Calculated results with some random noise added

approximate HSE06 gives Na on Sn's site next to a vacancy of Sn in litharge-type SnO a binding energy at E_F = the valence band's top of -0.06 eV.